Estimates only: a machine-learned model predicted what each named method would give, and no value below is a calculation or measurement. Some random noise has been added.

The surrogate r2SCAN value of the dopant segregation energy (best interface site relative to the semiconductor interior, negative if the interface is preferred) for an interstitial Ru atom at the VIr3/SiGe(110) interface (remark: an idealized interface) is -1.8 eV.
For a single C atom replacing Si at the interface of SiGe(001) with an overlayer of RhSi (remark: an idealized interface), we find the surrogate r2SCAN interfacial segregation energy to be -1.4 eV.
Evaluating the segregation energy (dopant energy at the best interface site minus that inside the semiconductor) for the V4As3/Si(111) heterointerface hosting Fe at an interstitial site (remark: an idealized interface) with surrogate r2SCAN gives -2.2 eV.
The surrogate r2SCAN functional places the dopant segregation energy (positive if the dopant prefers the semiconductor interior to every interface site) for the C-on-Si substitution in the interfacial region of ScSi/SiGe(001) (remark: an idealized interface) at -1.25 eV.
The surrogate r2SCAN data give the bulk-to-interface transfer energy (dopant energy at the best interface site minus that in the semiconductor) for the Nb_i defect located at the Si(111)/PtIn2 boundary (remark: an idealized interface) as -1.8 eV.
The surrogate r2SCAN functional places the segregation energy (final minus initial energy as the dopant leaves the semiconductor interior for the best interface site) for substitutional In on the Si site placed at the Cr3Si-on-Si(110) interface (remark: an idealized interface) at -1.7 eV.
For an interstitial Au atom where Rh2Ge meets SiGe(001) (remark: an idealized interface), the surrogate r2SCAN interfacial segregation energy (energy at the preferred interface site, taking the semiconductor interior as zero) is about -2.1 eV.
Surrogate r2SCAN puts the dopant segregation energy (positive if the dopant prefers the semiconductor interior to every interface site) for a single Ti interstitial at the buried interface of TiB-covered Si(001) (remark: an idealized interface) at -2.7 eV.
Result for a single Zn interstitial at the amorphous Al2Ti2O7/Si(001) interface (remark: an idealized interface; a learned potential made the glass), surrogate r2SCAN level, segregation energy per dopant atom: -0.6 eV.
For reference, the surrogate r2SCAN interface segregation energy for an interface between amorphous Ga0.7La0.3O1.5 and Si(001) containing the Ni_i defect (remark: an idealized interface; a learned potential made the glass) is 0.08 eV.
Turning to an extra Ni atom between lattice sites at the interface between TaSi2 (CrSi2 type) and Ge(111) (remark: an idealized interface), the surrogate r2SCAN energy of segregation (dopant at the optimal interface site minus dopant in the semiconductor) amounts to -2.04 eV.
Within the surrogate r2SCAN approximation, the segregation energy (energy change on moving the dopant from inside the semiconductor to its most stable interface site) for Te on the Si sublattice at the junction of V5Si3 and SiGe(001) (remark: an idealized interface) takes the value -2.8 eV.
In this work, the minimum segregation energy (interface minus semiconductor interior, at the most favourable site) for Te occupying one Si site at the interface of SiGe(001) with an overlayer of Ta5Si3 (relaxed from COD 1528331) (remark: an idealized interface) at the surrogate r2SCAN level is about -2.4 eV.
Based on surrogate r2SCAN, the interface segregation energy for the Pd5B2/Si(111) heterointerface hosting an interstitial Na atom (remark: an idealized interface) is estimated at about -2.5 eV.
For the Zr_i defect placed at the TiNi2Ga (relaxed from COD 1522461)-on-Si(001) interface (remark: an idealized interface), the surrogate r2SCAN energy of segregation (dopant at the optimal interface site minus dopant in the semiconductor) is about -1.9 eV.
